compound	symmetry	system	method	remark	result
Ni5Pd30B4	I4/m	-	ML-DFT-PBEsol	-	shear modulus μ 52 GPa
Hf3MnPt2In3	P-62m	-	ML-DFT-r2SCAN	-	intrinsic resistivity at 300 K 73 uOhm cm
PrCuOSe	P4/nmm	-	ML-DFT-r2SCAN	-	total (electronic + ionic) dielectric constant 18.1
BaFeNb2 (011)	Imm2, orthorhombic	-	ML-DFT-r2SCAN	-	work function φ 2.31 eV
GaH4MgSr	P213, cubic	-	ML-DFT-r2SCAN	-	ion-clamped dielectric constant 5.79
PtTc deposited on amorphous HfO2	-	-	ML-DFT-r2SCAN	a learned potential made the glass; this method failed a lab check	eWF 4.58 eV
amorphous Ta72Hf28	-	-	ML-DFT-r2SCAN	a learned potential made the glass	mass per unit volume 15.18 g/cc
ScGa on 3C-SiC(110)	-	-	ML-r2SCAN with HSE06 band edges	this method failed a lab check	Schottky barrier height for electrons 0.55 eV
Ga0.4375Al0.5625Sb–Al0.75In0.25Sb heterointerface, coherently strained to (001)-oriented InP	-	-	ML-HSE06+SOC	this method failed a lab check	barrier height for holes going from Al0.5625Ga0.4375Sb to In0.25Al0.75Sb 0.02 eV
C9H17CoN6	Fdd2, orthorhombic	-	ML-DFT-HSE06	-	predicted band gap 4.52 eV
TaIr on O-terminated diamond(001)	-	-	ML-r2SCAN with HSE06 band edges	this method failed a lab check	Schottky barrier height for electrons 3.27 eV
Al alloyed with Tc (T = 550 K)	-	-	ML-DFT-r2SCAN	-	Gibbs energy of GB segregation -0.28 eV
AuInSn2	Cmcm	-	ML-DFT-r2SCAN	-	formation energy from the elements -0.02 eV atom⁻¹
La2OSi (131)	Cmcm, orthorhombic	-	ML-DFT-r2SCAN	-	surface formation energy 0.80 J/m^2
BaTi6Nb3CrSe14	P31m	(2-1-13) surface	an ML model of the study of adsorption in HSE06 (starting from r2SCAN's structures)	-	ΔE_ads(H2O) at the HSE06 level -1.05 eV
KMnF3(100)/LiF(100) stack	-	-	ML-r2SCAN+rVV10	this method failed a lab check	interface separation energy 0.77 J/m^2
amorphous Si82Al10B8 oxide	-	-	ML-r2SCAN+rVV10	a learned potential made the glass	formation energy -2.95 eV atom⁻¹
amorphous In2O3-doped CaO (17.6 mol% In2O3)	-	-	ML-r2SCAN+rVV10	a learned potential made the glass	mass per unit volume 4.20 g/cc
NNi4P	P4/mmm, tetragonal	-	ML-DFT-PBEsol	-	compression modulus 237 GPa
amorphous Al0.51Hf0.34Si0.15O0.7N0.7	-	-	ML-r2SCAN with HSE06's shift	a learned potential made the glass; this method failed a lab check	predicted optical band gap E_g from the Tauc plot 3.96 eV
CsTe2Y	P21/c, monoclinic	at 300 K	ML-r2SCAN+rVV10	-	lattice thermal conductivity κ_l in the absence of isotopic disorder 0.77 W/m·K
amorphous HfO2-ZrO2-Nb2O5 (36.2 mol% ZrO2 and 13 mol% Nb2O5, balance HfO2)	-	-	ML-r2SCAN with HSE06's shift	a learned potential made the glass; this method failed a lab check	predicted optical band gap E_g from the Tauc plot 4.42 eV
Sr2Nb5O9	P4/mmm	(001) surface	ML-BEEF-vdW, on RPBE's structures	-	ΔE_CO* (BEEF-vdW) -1.45 eV
ML SnSe supported on Ta(111)	-	-	ML-r2SCAN+rVV10	-	unrelaxed W_sep 4.92 J/m^2